# ML estimates for materials that may not exist (not simulated directly)

crystal & method & remark & electron barrier [eV] \\
\hline
amorphous Ga$_{0.8}$Nd$_{0.2}$O$_{1.5}$/monolayer MoS$_2$ stack & ML-r²SCAN with hybrid band edges & a learned potential made the glass; this method failed a lab check; 4f levels left out & 1.14 \\
amorphous Al$_{0.6}$Y$_{0.4}$O$_{0.91}$N$_{0.39}$/3C-SiC stack & ML-r²SCAN with hybrid band edges & a learned potential made the glass; this method failed a lab check & 2.26 \\
amorphous P$_{0.8}$Y$_{0.2}$O$_{2.3}$/Si$_3$Ge stack & ML-r²SCAN with hybrid band edges & a learned potential made the glass; this method failed a lab check & 3.93 \\
amorphous SiO$_{1.22}$N$_{0.52}$/monolayer WSe$_2$ stack & ML-r²SCAN with hybrid band edges & a learned potential made the glass; this method failed a lab check & 1.93 \\
amorphous Al$_{0.7}$Si$_{0.3}$O$_{1.65}$/Si stack & ML-r²SCAN with hybrid band edges & a learned potential made the glass; this method failed a lab check & 1.86 \\
amorphous Tm2O3 on SiGe & ML-r²SCAN with hybrid band edges & a learned potential made the glass; this method failed a lab check; 4f levels left out & 2.04 \\
amorphous LaNbO$_4$/monolayer WS$_2$ stack & ML-r²SCAN with hybrid band edges & a learned potential made the glass; this method failed a lab check & 1.80 \\
amorphous HfCaO3 on 4H-SiC & ML-r²SCAN with hybrid band edges & a learned potential made the glass; this method failed a lab check & 0.30 \\
amorphous Hf$_{0.9}$P$_{0.1}$S$_{2.05}$/4H-SiC stack & ML-r²SCAN with hybrid band edges & a learned potential made the glass; this method failed a lab check & 0.36 \\
amorphous Ta0.8Ga0.2O2.4 on monolayer WSe2 & ML-r²SCAN with hybrid band edges & a learned potential made the glass; this method failed a lab check & 0.34 \\
amorphous Al$_{0.8}$Ca$_{0.2}$O$_{1.4}$/Ge$_7$Sn stack & ML-r²SCAN with hybrid band edges & a learned potential made the glass; this method failed a lab check & 3.22 \\
amorphous Zr$_{0.8}$Dy$_{0.2}$S$_{1.9}$/4H-SiC stack & ML-r²SCAN with hybrid band edges & a learned potential made the glass; this method failed a lab check; 4f levels left out & 0.02 \\
amorphous Si$_{0.7}$Be$_{0.3}$O$_{1.7}$/4H-SiC stack & ML-r²SCAN with hybrid band edges & a learned potential made the glass; this method failed a lab check & 2.80 \\
amorphous Nd2Be2O5 on Si & ML-r²SCAN with hybrid band edges & a learned potential made the glass; this method failed a lab check; 4f levels left out & 2.10 \\
amorphous Nb0.7Ge0.3O2.35 on 4H-SiC & ML-r²SCAN with hybrid band edges & a learned potential made the glass; this method failed a lab check & 0.14 \\
amorphous La$_2$O$_3$/SiGe stack & ML-r²SCAN with hybrid band edges & a learned potential made the glass; this method failed a lab check & 2.15 \\